Machine-learning estimates, not calculations

formula	space group	system	functional	result
monoclinic hafnium oxide	P21/c	N–N defect pair (N_i–N_O)	ML-estimated HSE	binding energy of the complex (> 0 is attractive) for EF at the CBM -0.56 eV
germanium-I	-	Cu–Mg defect pair (Cu_i–Mg_Ge)	ML-estimated HSE	binding energy of the complex (> 0 is attractive) for Mg_Ge^-2 + Cu_i^+1 -> (Mg_Ge–Cu_i)^-1 0.77 eV
4H-SiC	P63mc	Pd on Si's site next to interstitial Ni	ML-HSE	binding energy of the complex (> 0 is attractive) for Pd_Si^0 + Ni_i^0 -> (Pd_Si–Ni_i)^0 1.27 eV
alpha-Al2O3	R-3c	interstitial Fe next to interstitial H	surrogate HSE	binding energy of the complex (> 0 is attractive) for Fe_i^0 + H_i^-1 -> (Fe_i–H_i)^-1 0.49 eV
wurtzite GaN	P63mc	S on N's site next to Si on N's site	ML-predicted HSE	binding energy of the complex (> 0 is attractive) for EF at midgap 0.41 eV
diamond cubic silicon	-	Mn–P defect pair (Mn_i–P_Si)	estimated HSE	binding energy of the complex (> 0 is attractive) for neutral defects 0.38 eV
zinc blende gallium arsenide	-	Sn–Nb defect pair (Sn_Ga–Nb_Ga)	surrogate HSE	binding energy of the complex (> 0 is attractive) for EF at midgap 0.04 eV
beta-gallium oxide	-	Li–I defect pair (Li_Ga–I_O)	ML-predicted HSE	binding energy of the complex (> 0 is attractive) for I_O^+1 + Li_Ga^0 -> (I_O–Li_Ga)^+1 2.83 eV